Surrogate-model predictions

estimated DFT-HSE06 predicts that Zr on the Al site paired with a Cu interstitial in alpha-aluminium oxide in R3̄c, no. 167 (remark: shallow levels aren't counted) has a (−1/−2) CTL above the VBM of 7.75 eV.